ML PtTe2 on an Os (0001) electrode was studied in ML-r²SCAN+rVV10 with HSE06 band edges (remark: this method failed a lab check), where its electron barrier equals 1.0 eV.